Approximate values from a learned model (not simulated directly).

compound  symmetry  method  widest phonon gap [cm-1]
orthorhombic ordered Cd0.6Zn0.4Te0.2Se0.8  Imm2, #44  ML-r2SCAN+rVV10  0
orthorhombic BeAlBO4  Cmcm, #63  ML-r2SCAN meta-GGA  0
rhombohedral Ta6Ru7Pt  R3, #146  ML-r2SCAN meta-GGA  0
monoclinic SrMnO2  P2_1/c, #14  ML-r2SCAN meta-GGA  23
tetragonal LaZnAsO  P4/nmm, #129  ML-r2SCAN meta-GGA  34
tetragonal YNaCr2O8  I-4, #82  ML-r2SCAN meta-GGA  361
triclinic C3H6LiO7P  P-1, #2  ML-r2SCAN+rVV10  1261
monoclinic MgCa5Se6  C2/m, #12  ML-r2SCAN+rVV10  2
rhombohedral Pd2ZrSn  R-3, #148  ML-r2SCAN meta-GGA  6
Y3(AlO3)S3  P21  ML-r2SCAN meta-GGA  73
Sc3Ge2  R-3m  ML-r2SCAN meta-GGA  0
monoclinic CuCr2Se4  C2/m, #12  ML-r2SCAN meta-GGA  8
triclinic Rb2NbSe3  P-1, #2  ML-r2SCAN+rVV10  81
rhombohedral Cr3Ge2  R-3m, #166  ML-r2SCAN meta-GGA  0
tetragonal NiPd3Te  I4/mmm, #139  ML-r2SCAN meta-GGA  0
monoclinic Ag2ZrO3  P2_1/c, #14  ML-r2SCAN meta-GGA  17
triclinic NaPr2Al3Mo2O14  P-1, #2  ML-r2SCAN meta-GGA  60
Al3PO3  Cm  ML-r2SCAN+rVV10  32
triclinic Eu2HfMnGa8Se11  P1, #1  ML-r2SCAN meta-GGA  14
tetragonal Ag2MgSnSe4  I-4, #82  ML-r2SCAN+rVV10  57
tetragonal Sr2MgRhO6  I4/m, #87  ML-r2SCAN+U  69
orthorhombic BaZnSnSe4  Ama2, #40  ML-r2SCAN meta-GGA  13
Mn3Zn3Mo3O13F8  C2/m  ML-r2SCAN meta-GGA  123
rhombohedral NaLaTe2  R-3m, #166  ML-r2SCAN+rVV10  1
monoclinic TiGeO4  P2_1/c, #14  ML-r2SCAN meta-GGA  11
orthorhombic AgS6F5  Cmcm, #63  ML-r2SCAN+rVV10  80
orthorhombic Sr2BiInS5  Cmc2_1, #36  ML-r2SCAN+rVV10  16
orthorhombic Sr3Al2N4  Pnna, #52  ML-r2SCAN meta-GGA  3
monoclinic C6H4N4S3  P2_1/c, #14  ML-r2SCAN meta-GGA  1296
Li2CaSiO4  I-42m  ML-r2SCAN meta-GGA  207
rhombohedral CdGaPSe  R3m, #160  ML-r2SCAN+rVV10  44
tetragonal RbS2  I-42d, #122  ML-r2SCAN meta-GGA  233